## interface between crystalline AlHf and amorphous Al2O3, with 4.5 O/nm² at the interface
ML-DFT (r2SCAN) results
remark: a learned potential made the glass
ideal work of separation with unrelaxed surfaces: 2.50 J m-2

## GdB2/CdTe(110) interface
ML-r2SCAN with HSE06 band edges results
remark: this method failed a lab check; 4f levels left out
Schottky barrier Φn: 0.04 eV

## SiB2N3 [P21]
ML-DFT (r2SCAN) results
predicted bandgap: 1.97 eV

## interface between largely disordered Zr3Ni and amorphous Al2O3
ML-DFT (r2SCAN) results
remark: a learned potential made the glass; this method failed a lab check
gate electrode EWF: 3.60 eV

## Pt2Si/InAlP2(001) interface
ML-r2SCAN with HSE06 band edges results
remark: this method failed a lab check
Schottky barrier Φn: 1.24 eV

## I-42d SiO2(101) on C2/c Ta2O5(100)
ML-r2SCAN+rVV10 with HSE06 band edges results
valence-band offset (film minus the substrate): -0.90 eV

## CeY3S6 [P21/m], (112) surface
an ML model of the study of adsorption in HSE06 (starting from r2SCAN's structures) results
HSE06 adsorption energy of N: 0.99 eV

## monoclinic YAl3N4 [#8], Au_Al
an ML model of the study of a defect (r2SCAN, against HSE06's band edges) results
remark: further charges may be stable
ΔHf of the defect at EF = E_VBM + Eg/2 in its most favorable growth limit: 3.89 eV

## orthorhombic AlB3O6 [#29]
ML-hybrid DFT (HSE06) results
electronic contribution to the dielectric constant: 2.80

## K(110) on Hf-ended SrHfO3(101) (orthorhombic perovskite structure)
ML-r2SCAN+rVV10 with HSE06 band edges results
Schottky barrier Φn: 0.90 eV

## triclinic Li2Sn(OH)6 [#2]
ML-DFT (r2SCAN) results
formation energy from the elements: -1.47 eV/atom

## BL AlSe
ML-r2SCAN+rVV10 results
remark: this method failed a lab check
ideal work of separation: 0.224 J m-2

## RhTe2/BiOI monolayer
ML-r2SCAN+rVV10 results
work of separation without relaxation: 0.24 J m-2

## amorphous Fe69P20Ni11
ML-DFT (r2SCAN) results
remark: a learned potential made the glass; the modulus is about 15% above a fully relaxed glass's
tensile modulus: 144 GPa

## glassy HfO2-Al2O3-MgO-SiO2 (18.9 mol% MgO, 13.3 mol% SiO2 and 11.1 mol% Al2O3, balance HfO2)
ML-r2SCAN+rVV10 results
remark: a learned potential made the glass
ΔEf: -3.44 eV/atom

## KTaO3/Ca0.5Pb0.5Sn0.5Ti0.5O3 on BiAl0.75Sc0.25O3(001)
an ML model of a dielectric-dependent hybrid + SOC results
remark: this method failed a lab check
conduction-band offset (second layer minus the first layer): 0.99 eV

## Na3Li3Co2F12 [R3m]
ML-DFT (r2SCAN) results
formation energy from the elements: -2.75 eV/atom

## triclinic TeSe3O [#1], N_O
ML-r2SCAN+rVV10 with HSE06 band edges results
remark: further charges may be stable
(0/-1) acceptor level above the valence band: 0.22 eV

## SnF4 [I4/mmm], Al on Sn's site
ML-r2SCAN+rVV10 with HSE06 band edges results
remark: further charges may be stable
(0/-1) acceptor level above the valence band: 2.81 eV

## PtCoO2 on BP(001)
ML-DFT (r2SCAN) results
γ_int: -1.90 J m-2

## trigonal Na6Mn2AlO3F7 [#156]
ML-r2SCAN+U results
formation energy from the elements: -2.83 eV/atom

## monoclinic SrP4 [#14]
ML-r2SCAN+rVV10 results
formation energy from the elements: -0.65 eV/atom

## trigonal Ta6NbAl6CrIr [#156]
ML-DFT (r2SCAN) results
plasma frequency ωp: 2.16 eV

## Zr3Au/Si(100) interface, with In segregated at the interface
ML-r2SCAN with HSE06 band edges results
remark: this method failed a lab check
Schottky barrier Φn: 0.29 eV

## Cr2AlC(0001) (P6_3/mmc) deposited on BaBi2S4(001) (Pnma)
ML-r2SCAN+rVV10 with HSE06 band edges results
remark: this method failed a lab check
Schottky barrier Φn: -0.05 eV

## cubic ScTiNiCu [#216], (331) face
ML-DFT (r2SCAN) results
adsorption energy of CO calculated with the r²SCAN functional: -2.91 eV

## amorphous SiO2/HfO2 stack with an oxide layer whose cations are 50% europium and 50% holmium
ML-DFT (r2SCAN) results
remark: a learned potential made the glass; this method failed a lab check; the HfO2 is largely crystalline
threshold voltage shift ΔVth: -0.395 V

## BaHI(001) (P4/nmm)/AuBr(001) (P4_2/ncm)
ML-r2SCAN+rVV10 results
remark: this method failed a lab check
work of separation W_sep: 0.18 J m-2

## amorphous SiO2/HfO2 with an oxide layer of 75% Sn and 25% Rb
ML-DFT (r2SCAN) results
remark: a learned potential made the glass; this method failed a lab check; the HfO2 is largely crystalline
threshold voltage shift ΔVth: -0.588 V

## cubic CaPb3 [#221], (110) face
ML-DFT (r2SCAN) results
workfunction: 3.66 eV

## orthorhombic CaY4Bi5 [#71]
ML-r2SCAN+rVV10 results
bulk elastic modulus: 54 GPa

## orthorhombic SiAu2VSe4 [#23]
ML-r2SCAN+rVV10 results
predicted bandgap: 0.57 eV